Estimates, from a fitted model

For each compound: ML-estimated hardness [HV]; ML-estimated Debye temperature [K]; ML-estimated bulk modulus [GPa]; ML-estimated volume per atom [Å³]
Mg2.9Mn0.1V0.49Bi1.5Te0.01, 192 209 48.6 24.2
Pt2P3, 936 346 180 16.09
Ca0.88Eu0.12Gd6, 70 161 28.8 35.2
Ni5Se4, 238 310 97 15.80
Zn7Mn6, 281 328 86 14.49
Mn6Ta7, 1030 361 203 14.64
Ru0.89Os0.064Co0.016Ir0.03As2, 1010 439 159 16.53
YNdO3, 758 445 149 14.72